Estimates, from a fitted model

Columns: ML-estimated index n; ML-estimated average volume per atom [Å³]
F₂ | 1.41, 15.2
Si₂BHO₆ (C2/c) | 1.56, 10.4
Ti₀.₆₆Zr₀.₃₄PbO₃ | 2.51, 13.3
CsNa3O2 (C2/m) | 1.75, 18.0
TeH₆C₂O₂ | 1.78, 11.4
AsH2SeCF10 | 1.44, 13.3
BeGaZrO4(OH) | 1.93, 9.6
Si₃BH₁₂N | 1.62, 11.3
Sr₀.₉₂Ba₀.₀₈Se | 2.22, 31
Rb₂ZrBr₆ | 1.82, 34
Ba4Sb2S0.04O0.96 | 3.07, 35
In₀.₂₂Ga₀.₇₈N | 2.40, 12.3
KSrF₃ | 1.38, 18.8
BeAlSi0.94Ge0.06O5H | 1.66, 8.7
COSe (R3m) | 1.68, 23
Sr₂BiTeCl₅ | 2.19, 30